ML-r2SCAN meta-GGA gives v(Se)^{0} in Zn2GeSe4 [I-42m] (Se-rich regime) a formation energy of 2.17 eV.